# Machine-learning estimates for known or invented materials (not first-principles results)

1. amorphous Dy0.9Hf0.1O1.55 on monolayer MoSe2: ML-r2SCAN with hybrid band edges (remark: a learned potential made the glass; this method failed a lab check; 4f levels left out) conduction band offset (Dy0.9Hf0.1O1.55 minus MoSe2) 2.91 eV
2. BeCO3 in contact with Ga2AsSb: ML-r2SCAN with hybrid band edges (remark: a learned potential made the glass; this method failed a lab check) conduction band offset (BeCO3 minus Ga2AsSb) 3.82 eV
3. amorphous Al0.5Tm0.5O0.91N0.39 on GaN: ML-r2SCAN with hybrid band edges (remark: a learned potential made the glass; this method failed a lab check; 4f levels left out) conduction band offset (Al0.5Tm0.5O0.91N0.39 minus GaN) 1.41 eV
4. Zr0.9Lu0.1O1.95 in contact with 4H-SiC: ML-r2SCAN with hybrid band edges (remark: a learned potential made the glass; this method failed a lab check) conduction band offset (Zr0.9Lu0.1O1.95 minus 4H-SiC) 0.30 eV
5. Er0.5Ga0.5O0.91N0.39 in contact with GaN: ML-r2SCAN with hybrid band edges (remark: a learned potential made the glass; this method failed a lab check; 4f levels left out) conduction band offset (Er0.5Ga0.5O0.91N0.39 minus GaN) 0.67 eV
6. B0.7Be0.3O1.09Cl0.27 in contact with GaN: ML-r2SCAN with hybrid band edges (remark: a learned potential made the glass; this method failed a lab check) conduction band offset (B0.7Be0.3O1.09Cl0.27 minus GaN) 4.30 eV
7. amorphous Si0.9B0.1O1.95 on Ga2AsSb: ML-r2SCAN with hybrid band edges (remark: a learned potential made the glass; this method failed a lab check) conduction band offset (Si0.9B0.1O1.95 minus Ga2AsSb) 4.15 eV
8. amorphous LaPO4 on GaN: ML-r2SCAN with hybrid band edges (remark: a learned potential made the glass; this method failed a lab check) conduction band offset (LaPO4 minus GaN) 3.39 eV
9. Lu0.6Zn0.4O1.3 in contact with GaN: ML-r2SCAN with hybrid band edges (remark: a learned potential made the glass; this method failed a lab check) conduction band offset (Lu0.6Zn0.4O1.3 minus GaN) 0.53 eV
10. amorphous Si0.9Y0.1O1.95 on InGaAs2: ML-r2SCAN with hybrid band edges (remark: a learned potential made the glass; this method failed a lab check) conduction band offset (Si0.9Y0.1O1.95 minus InGaAs2) 4.48 eV
11. amorphous B0.7Dy0.3O1.5 on 4H-SiC: ML-r2SCAN with hybrid band edges (remark: a learned potential made the glass; this method failed a lab check; 4f levels left out) conduction band offset (B0.7Dy0.3O1.5 minus 4H-SiC) 2.05 eV
12. Sn0.9Ti0.1O2 in contact with 1L-WSe2: ML-r2SCAN with hybrid band edges (remark: a learned potential made the glass; this method failed a lab check) conduction band offset (Sn0.9Ti0.1O2 minus WSe2) -1.81 eV
13. Hf0.8Nb0.2O2.1 in contact with 1L-MoS2: ML-r2SCAN with hybrid band edges (remark: a learned potential made the glass; this method failed a lab check) conduction band offset (Hf0.8Nb0.2O2.1 minus MoS2) 1.57 eV
14. Hf0.6Ge0.4O2 in contact with 1L-WS2: ML-r2SCAN with hybrid band edges (remark: a learned potential made the glass; this method failed a lab check) conduction band offset (Hf0.6Ge0.4O2 minus WS2) 1.25 eV
15. Al0.9Hf0.1O1.55 in contact with 1L-WSe2: ML-r2SCAN with hybrid band edges (remark: a learned potential made the glass; this method failed a lab check) conduction band offset (Al0.9Hf0.1O1.55 minus WSe2) 1.43 eV
16. La0.8Tm0.2O1.5 in contact with 1L-WS2: ML-r2SCAN with hybrid band edges (remark: a learned potential made the glass; this method failed a lab check; 4f levels left out) conduction band offset (La0.8Tm0.2O1.5 minus WS2) 3.42 eV
17. Nb0.8P0.2O2.5 in contact with GaN: ML-r2SCAN with hybrid band edges (remark: a learned potential made the glass; this method failed a lab check) conduction band offset (Nb0.8P0.2O2.5 minus GaN) 0.96 eV
18. Ba2Sc2O5 in contact with 4H-SiC: ML-r2SCAN with hybrid band edges (remark: a learned potential made the glass; this method failed a lab check) conduction band offset (Ba2Sc2O5 minus 4H-SiC) 0.21 eV
19. Tm0.7Hf0.3O1.65 in contact with GaN: ML-r2SCAN with hybrid band edges (remark: a learned potential made the glass; this method failed a lab check; 4f levels left out) conduction band offset (Tm0.7Hf0.3O1.65 minus GaN) 1.59 eV
20. P2O5 in contact with GaN: ML-r2SCAN with hybrid band edges (remark: a learned potential made the glass; this method failed a lab check) conduction band offset (P2O5 minus GaN) 4.82 eV
21. Hf0.7Al0.3O1.13N0.48 in contact with InGaSb2: ML-r2SCAN with hybrid band edges (remark: a learned potential made the glass; this method failed a lab check) conduction band offset (Hf0.7Al0.3O1.13N0.48 minus InGaSb2) 2.46 eV
22. amorphous Fe0.8In0.2O1.29N0.14 on 4H-SiC: ML-r2SCAN with hybrid band edges (remark: a learned potential made the glass; this method failed a lab check) conduction band offset (Fe0.8In0.2O1.29N0.14 minus 4H-SiC) -0.85 eV
23. Nb0.8Sn0.2O1.6 in contact with GaN: ML-r2SCAN with hybrid band edges (remark: a learned potential made the glass; this method failed a lab check) conduction band offset (Nb0.8Sn0.2O1.6 minus GaN) 0.57 eV
24. Be0.9Si0.1O1.1 in contact with SiGe: ML-r2SCAN with hybrid band edges (remark: a learned potential made the glass; this method failed a lab check) conduction band offset (Be0.9Si0.1O1.1 minus SiGe) 3.34 eV
25. amorphous Ge0.6Nb0.4O2.2 on GaN: ML-r2SCAN with hybrid band edges (remark: a learned potential made the glass; this method failed a lab check) conduction band offset (Ge0.6Nb0.4O2.2 minus GaN) 1.20 eV
26. Sc0.8Al0.2O1.5 in contact with Si: ML-r2SCAN with hybrid band edges (remark: a learned potential made the glass; this method failed a lab check) conduction band offset (Sc0.8Al0.2O1.5 minus Si) 1.66 eV
27. Al0.9Y0.1O1.5 in contact with 4H-SiC: ML-r2SCAN with hybrid band edges (remark: a learned potential made the glass; this method failed a lab check) conduction band offset (Al0.9Y0.1O1.5 minus 4H-SiC) 0.93 eV
28. AlO1.09N0.27 in contact with 1L-MoSe2: ML-r2SCAN with hybrid band edges (remark: a learned potential made the glass; this method failed a lab check) conduction band offset (Al1O1.09N0.27 minus MoSe2) 1.56 eV
29. Hf0.7Y0.3O1.85 in contact with Si: ML-r2SCAN with hybrid band edges (remark: a learned potential made the glass; this method failed a lab check) conduction band offset (Hf0.7Y0.3O1.85 minus Si) 1.60 eV
30. Ti0.6Sr0.4O1.16N0.29 in contact with GaN: ML-r2SCAN with hybrid band edges (remark: a learned potential made the glass; this method failed a lab check) conduction band offset (Ti0.6Sr0.4O1.16N0.29 minus GaN) 1.30 eV
31. Si0.6La0.4O1.8 in contact with 1L-MoTe2: ML-r2SCAN with hybrid band edges (remark: a learned potential made the glass; this method failed a lab check) conduction band offset (Si0.6La0.4O1.8 minus MoTe2) 2.56 eV
32. InTaO4 in contact with Ge: ML-r2SCAN with hybrid band edges (remark: a learned potential made the glass; this method failed a lab check) conduction band offset (InTaO4 minus Ge) 1.07 eV